formula; space group; case; method; remark; result
ZrGe2O6; Pbcn; -; ML-r²SCAN; -; shear modulus 116 GPa
Zr2WO6F2; Cmm2; -; ML-r²SCAN; -; formation energy per atom -3.26 eV per atom
AgInS2; I-42d; Ag migration by the vacancy mechanism, charge: 1, path: the easiest; ML-r2SCAN on a learned potential's paths; -; migration barrier 0.61 eV
Hf5Al3N; P63/mcm; neutral N vacancy (VN), N-rich conditions; ML-r²SCAN; -; E_form 3.69 eV
BaAg3Au2; Fm-3m; -; ML-r2SCAN+rVV10; -; predicted bandgap energy 0.00 eV
a-SiO2/(Nd,Sm)Ox/a-HfO2 (interlayer with Nd:Sm = 50:50 and 3.6×10¹⁴ cations cm⁻²); -; -; ML-r²SCAN; "a learned potential made the glass; this method failed a lab check; the HfO2 is largely crystalline"; ΔVT -0.547 V
Zn0.625Mg0.375S0.125Se0.875/AlSb0.375P0.625 heterojunction, (001) orientation, at the in-plane lattice constant of AlAs0.5Sb0.5; -; -; ML-HSE06 + SOC; this method failed a lab check; valence band offset of Zn0.625Mg0.375S0.125Se0.875 with respect to AlP0.625Sb0.375 -1.19 eV
a-HfSiO4/largely disordered Hf3Cr interface, interfacial oxygen 2 nm⁻²; -; -; ML-r²SCAN; a learned potential made the glass; rigid work of separation 2.98 J m⁻²
β-Al0.25In0.5Ga1.25O3/β-Al0.75Ga1.25O3 on β-Al0.25In0.25Ga1.5O3(−201); -; -; an ML model of a dielectric-dependent hybrid + SOC; this method failed a lab check; valence band offset of β-Al0.25In0.5Ga1.25O3 with respect to β-Al0.75Ga1.25O3 0.38 eV
CaAg2(GeO3)2; R-3; -; ML-HSE; -; predicted bandgap energy 2.50 eV
(1 0 -1)-oriented Cs2Hg3Ge2S8 surface; C2; from the bulk band edges; ML-HSE; -; IP 6.12 eV
Mg0.6875Cd0.3125S/AlAs heterojunction, (001) orientation, at the in-plane lattice constant of Si0.75Ge0.25; -; -; ML-HSE06 + SOC; this method failed a lab check; conduction band offset of AlAs with respect to Cd0.3125Mg0.6875S 0.18 eV
SbCrS4; P-3m1; T = 300 K; ML-r2SCAN+rVV10; -; isotopically pure lattice thermal conductivity 21.4 W/(m K)
Sc6FeGa5; Immm; -; ML-r²SCAN; -; bulk elastic modulus 85 GPa
IrAsTe; Pmn21; -; ML-r2SCAN+rVV10; -; shear modulus 94 GPa
Sr3CaPa2Sb6; C2/m; -; ML-r2SCAN+rVV10; -; predicted bandgap energy 0.74 eV
Mg4AgGa2; Cmmm; -; ML-r²SCAN; -; shear modulus 26.9 GPa
Al3Ga3Ag2P4Se4; P-4m2; temperature: 300; ML-r2SCAN+rVV10; -; average LTC at 300 K excluding isotope scattering, from r2SCAN Boltzmann transport calculations 2.33 W/(m K)
CsGaS2; C2/c; (010) surface; ML-r²SCAN; -; IP 4.91 eV
SrPdS2; I41/amd; neutral S vacancy (VS), S-rich conditions; ML-r2SCAN+rVV10; -; E_form 2.64 eV
glassy Ga2As30Te68 (at.%); -; -; ML-r2SCAN+D3; a learned potential made the glass; ΔEf 0.11 eV per atom
InSb(100) (F-43m)/InSe(0001) (P-6m2) heterostructure; -; -; ML-r2SCAN+rVV10 with HSE06 band edges; -; valence band offset of InSb with respect to InSe 1.43 eV
CaMgNF; P4/nmm; -; ML-r²SCAN; -; effective mass of holes 1.36 m0
a-Hf0.9Ca0.1O1.9/InAs interface; -; -; ML-r2SCAN with hybrid band edges; "a learned potential made the glass; this method failed a lab check"; conduction-edge offset (Hf0.9Ca0.1O1.9 relative to InAs) 3.48 eV